These calculated values have been blurred a little, so none is exact

We ran approximate HSE06 on a nearest-neighbor pair of the hafnium vacancy and a Zr_Hf substitution in HfO2 [Pca21] (remark: Zr_Hf–v_Hf(0) has rearranged away from the named sites; the host may rearrange around Zr_Hf–v_Hf(0); Zr_Hf–v_Hf can rearrange into a lower defect; v_Hf(0) can rearrange into a lower defect; the host may rearrange around v_Hf(0); v_Hf can rearrange into a lower defect) and found that its binding energy of the neutral pair is -0.33 eV.